A fitted model's guesses for materials that may not exist.

When a film of monoclinic Ni3Sn4(20-1) on tetragonal Ca4As2O(001) is calculated with ML-r2SCAN+rVV10, the interface dipole Δ is 1.65 eV. When a film of rhombohedral Ga2O3(0001) on rhombohedral CdCN2(01-12), lattice match 2 is calculated with ML-r2SCAN+rVV10, the interface dipole Δ is 0.81 eV. We ran ML-r2SCAN+rVV10 on a film of cubic RuSi(110) on orthorhombic ZnCl2(110), lattice match 3 and found that its interface dipole Δ is -0.33 eV. When a film of monoclinic TaSb2(001) on t-ZrO2(100), lattice match 3 is calculated with ML-r2SCAN+rVV10, the interface dipole Δ is 1.27 eV. When a film of cubic RbCl(110) on MoSi2-type OsAl2(001) is calculated with ML-r2SCAN+rVV10, the interface dipole Δ is -1.74 eV. We ran ML-r2SCAN+rVV10 on a film of cubic PtP2(100) on orthorhombic Ag2BaSnS4(001) and found that its interface dipole Δ is 0.62 eV. We ran ML-r2SCAN+rVV10 on F-43m CuBr(110) on P63mc CdBr2(0001) [4H polytype] and found that its interface dipole Δ is 0.16 eV. We ran ML-r2SCAN+rVV10 on Fm-3m KH(110) on Fm-3m LuN(100) and found that its interface dipole Δ is -1.76 eV. When a film of cubic ThN(111) on rhombohedral KDyS2(10-11) is calculated with ML-r2SCAN+rVV10, the interface dipole Δ is 1.66 eV. We ran ML-r2SCAN+rVV10 on P42/nmc ZrO2(100) on R-3m GaGeTe(0001) and found that its interface dipole Δ is 0.27 eV. When a film of orthorhombic PtSi(101) on trigonal CaZn2P2(10-11) is calculated with ML-r2SCAN+rVV10, the interface dipole Δ is 1.40 eV. When R-3m RbLuSe2(0001) on Aem2 Bi2TeO5(100) is calculated with ML-r2SCAN+rVV10, the interface dipole Δ is -1.92 eV.